Machine-learning estimates, not calculations

At the ML-estimated r²SCAN+rVV10 level, Im-3m W(111) on Fm-3m ScB12(111) shows an interface separation energy of 5.61 J m-2.
At the ML-estimated r²SCAN+rVV10 level, SrPd<sub>5</sub>(10-10) grown on Nd<sub>2</sub>O<sub>2</sub>S(0001) (remark: this method failed a lab check: work of separation) shows an interface separation energy of 1.36 J m-2.